Output of a DFT surrogate (not simulated directly):

Compound & Method & Remark & W_sep [J/m²] \\
\hline
Fm-3m Co2FeAl(110) on Pm-3m KMgF3(100) & ML-r²SCAN+rVV10 & this method failed a lab check & 0.6 \\